Properties predicted by machine learning (not first-principles results):

We ran ML-DFT-r2SCAN on the (20-21) surface of CaP [P-62m] (from the bulk band edges) and found that its ionization energy is 3.35 eV.

We ran ML-r2SCAN with HSE06's shift on a-Si₀.₈₁Mg₀.₁₉O₁.₁N₀.₄₇ (remark: a learned potential made the glass; this method failed a lab check) and found that its predicted Tauc gap is 5.50 eV.

When an AlGaAs (6.25% Al)/SiGe (25% Ge) heterostructure on Ge(110) is calculated with ML-HSE06 + SOC (remark: this method failed a lab check), the electron barrier from the first layer into the second is -0.30 eV.

We ran ML-DFT-r2SCAN on Y₂PtSnAl₄ [#38] and found that its shear modulus is 56 GPa.

We ran ML-DFT-r2SCAN on Ba₃Cd₄S₇ [#173] and found that its predicted band gap is 2.33 eV.

When a hexagonal BeO(101̄0)/fluorite CaF₂(110) junction is calculated with ML-r2SCAN+rVV10 with HSE06 band edges, the valence offset (film less substrate) is 2.16 eV.

We ran ML-DFT-r2SCAN on a-Co₄₂B₂₉P₁₉Si₁₀ (remark: a learned potential made the glass) and found that its formation energy is -0.11 eV/atom.

We ran ML-r2SCAN+rVV10 on RbLiHgSe2 [I-4m2] and found that its energy of formation is -1.02 eV/atom.

We ran ML-r2SCAN+rVV10 on a film of hexagonal Re(101̄0) on tetragonal CoPt(101) (remark: this method failed a lab check) and found that its work of separation is 4.87 J/m².

We ran ML-r2SCAN with HSE06 band edges on In on Y's site in Y3ONSe2 [C2/m] (in the growth that favours it most) (remark: further charges may be stable) and found that its formation energy with Fermi level in mid gap is 1.58 eV.

We ran ML-DFT-r2SCAN on the (0001) surface of Sr₂CuO₂Cl [#166] and found that its ionization energy is 5.59 eV.

We ran ML-DFT-r2SCAN on Zr8Ga4Tc4C3N3 [Amm2] and found that its plasma frequency is 2.42 eV.

We ran ML-DFT-r2SCAN on a neutral vacancy on the oxygen sublattice in La₂Nd₄Mo₃O₁₈ [#150] (O-rich growth conditions) and found that its defect formation energy is 4.16 eV.

We ran an ML model of a dielectric-dependent hybrid + SOC on K0.5Na0.5Ta0.5Nb0.5O3/SrTiO3 on KTa0.5Nb0.5O3(001) (remark: this method failed a lab check) and found that its electron barrier from the first layer into the second is 0.28 eV.

When amorphous La52Ta27Si21 oxide is calculated with ML-DFT-r2SCAN (remark: a learned potential made the glass), the formation energy is -3.38 eV/atom.

We ran ML-r2SCAN+rVV10 on the (001) surface of Ba₃Al₂Te₆ [#15] (from the bulk band edges) and found that its ionization energy is 4.88 eV.

We ran ML-r2SCAN+U on MnO(SeO₄) [#15] and found that its mean electron mass is 1.37 m_e.

We ran ML-DFT-r2SCAN on In₂CuO₄ [#139] and found that its mean electron mass is 0.54 m_e.

We ran ML-DFT-HSE06 on the (101̄0) surface of Ca₃Co(CN)₃ [#176] (from the bulk band edges) and found that its ionization energy is 3.14 eV.

We ran ML-r2SCAN+rVV10 on one palladium and one oxygen atom with their lattice sites swapped in palladium(IV) oxide [#174] (charge: 0) and found that its energy to exchange two nearby atoms is 5.56 eV.

We ran ML-DFT-r2SCAN on Ge₄SiSb₃ [#160] and found that its energy of formation is 0.12 eV/atom.

When V₄InCoBi₂O₁₆ [#51] is calculated with ML-DFT-r2SCAN, the mean linear thermal expansion at 300 K is 7.2 ppm/K.

We ran ML-DFT-r2SCAN on BeGa₂Si₂O₈ [#14] (remark: without LO-TO splitting) and found that its top optical phonon is 1151 cm-1.

We ran ML-r2SCAN+rVV10 on MoC(101̄0) with a Tl(0001) overlayer (remark: this method failed a lab check) and found that its work of separation is 1.60 J/m².